# Output of a DFT surrogate for materials that may not exist (not first-principles results)

Within ML-r²SCAN+rVV10, HgPdSe<sub>2</sub> (P4<sub>2</sub>/mmc) is found to have an estimated E<sub>g</sub> of 0.00 eV.
amorphous aluminum yttrium oxynitride (Al<sub>0.95</sub>Y<sub>0.05</sub>O<sub>0.659</sub>N<sub>0.561</sub>) was studied in ML-r²SCAN+rVV10 (remark: a learned potential made the glass), where its gravimetric density equals 3.22 g cm⁻³.